Machine-learning estimates, not calculations

Task: estimate the surrogate r²SCAN+rVV10 result for orthorhombic TaB(010) on cubic BAs(110) (remark: this method failed a lab check: work of separation).
Answer: interface separation energy 3.6 J/m^2

Q: What does surrogate r²SCAN+rVV10 give for tetragonal IrO2(100) on rhombohedral As(0001)?
A: The interface separation energy is 1.75 J/m^2.

Q: What does surrogate r²SCAN+rVV10 give for orthorhombic BaPd(010) on hexagonal Pm(0001)?
A: The interface separation energy is 1.3 J/m^2.

Task: estimate the surrogate r²SCAN+rVV10 result for cubic Cu(110) on hexagonal Pt2B(10-10).
Answer: interface separation energy 3.06 J/m^2

Q: What does surrogate r²SCAN+rVV10 give for tetragonal Zr9S2(001) on cubic NaH(100) (remark: this method failed a lab check: work of separation)?
A: The interface separation energy is 1.04 J/m^2.

Q: What does surrogate r²SCAN+rVV10 give for Pnma TiSi(210) on P213 PdGa(100)?
A: The interface separation energy is 2.51 J/m^2.

Q: What does surrogate r²SCAN+rVV10 give for cubic Sc4C3(110) on monoclinic In2Ge2O7(110)?
A: The interface separation energy is 3.36 J/m^2.

Task: estimate the surrogate r²SCAN+rVV10 result for Fm-3m GeTe(100) on F-43m CuI(100).
Answer: interface separation energy 0.49 J/m^2

Task: estimate the surrogate r²SCAN+rVV10 result for hexagonal Ta5N6(0001) on hexagonal BeO(10-10) (remark: this method failed a lab check: work of separation).
Answer: interface separation energy 2.03 J/m^2

Q: What does surrogate r²SCAN+rVV10 give for hexagonal Re(0001) on tetragonal LaCuOS(101) (remark: this method failed a lab check: work of separation)?
A: The interface separation energy is 1.89 J/m^2.

Task: estimate the surrogate r²SCAN+rVV10 result for orthorhombic Ta3S2(010) on tetragonal WSi2(001).
Answer: interface separation energy 0.86 J/m^2

Task: estimate the surrogate r²SCAN+rVV10 result for I4/mmm MoSi2(110) on I-42d CuPN2(100) (remark: this method failed a lab check: work of separation).
Answer: interface separation energy 2.88 J/m^2